Q: What does ML-r2SCAN meta-GGA give for LaPd2Si3 (P6/mmm, no. 191)?
A: The interband contribution to ε2 at 5 eV is 8.9.

Task: estimate the ML-r2SCAN meta-GGA result for Cr3Cu3RuAu2O16 (I4/mmm, no. 139).
Answer: spin-wave bandwidth 270 meV

Task: estimate the ML-r2SCAN meta-GGA result for La2ZnGe7 (P2/c, no. 13).
Answer: interband contribution to ε2 at 5 eV 8.6

Task: estimate the ML-r²SCAN+U result for BaSr2Ac3Mn3O12 (I4mm, no. 107).
Answer: μ_0M_s 0.489 T